Estimated by a model fitted to DFT

zinc-blende ZnTe, Ca_Zn-Mn_Zn pair | ML-HSE06 | binding energy for Ca_Zn(0) + Mn_Zn(0) → Ca_Zn–Mn_Zn(0) 0.12 eV
Al2O3 in R-3c, interstitial Ta diffusion, corundum, charge +1 | ML-r2SCAN | migration barrier 2.8 eV
4H-SiC in P63mc, Ge_Si-Co_i complex | ML-estimated HSE06 (remark: shallow levels aren't counted) | +1/0 charge-state transition energy above the VBM 2.47 eV
wurtzite AlN in P63mc, La_Al-V_Al pair | estimated HSE06 | defect-pair binding energy for La_Al(0) + v_Al(-3) → La_Al–v_Al(-3) 0.85 eV
bulk hexagonal BN, single B vacancy directly beside an interstitial Cr atom | surrogate HSE06 | pair binding energy for a Fermi level at the valence band's top 4.12 eV
low quartz (SiO2), C_i-O_i pair | ML-predicted HSE06 (remark: shallow levels aren't counted) | ε(0/-1) referenced to the valence band edge 5.17 eV
ZrO2, mobile interstitial Ti carrying total charge +3, monoclinic | ML-estimated r2SCAN | migration energy 2.43 eV
β-Si3N4, Ta on Si's site next to a vacancy of N | surrogate HSE06 | defect-pair binding energy for Ta_Si(+1) + v_N(-1) → Ta_Si–v_N(0) 3.13 eV
quartz-type GeO2, substitutional Si on the Ge site immediately neighbouring interstitial Na | ML-HSE06 | binding energy for Si_Ge(0) + Na_i(-1) → Si_Ge–Na_i(-1) 0.37 eV
TiC (titanium monocarbide) in #225, vacancy-mediated vanadium diffusion on the titanium sublattice, rock-salt | estimated DFT (r2SCAN) | migration barrier 4.99 eV
HfO2 in Pca21, As migration by the vacancy mechanism, polar orthorhombic, on O's site, paired with a vacancy of O, charge -1 | surrogate HSE06 | migration barrier 3.08 eV
GaN in P63mc, Mn atom at an interstitial site with charge +1, wurtzite | ML-estimated r2SCAN | kinetic barrier to long-range diffusion 1.22 eV
zinc-blende GaAs in F-43m, nearest-neighbour pair of one Cl atom in place of a host As atom and H at an interstitial site | estimated HSE06 | binding energy with pair and constituents neutral 1.79 eV
silicon, Zn_Si substitutional defect immediately neighbouring N at an interstitial site | ML-predicted HSE06 (remark: shallow levels aren't counted) | transition level above valence band (+1/0) 0.28 eV
zinc-blende InP in F-43m, extra H atom between lattice sites and a single Cl atom replacing P on neighbouring sites | ML-predicted HSE06 | binding energy (Fermi level at the conduction band's bottom) 1.03 eV
bixbyite In2O3, nearest-neighbour pair of O occupying one In site and a single Ta atom replacing In | ML-estimated HSE06 (remark: shallow levels aren't counted) | +3/+2 ionization level above the VBM 1.51 eV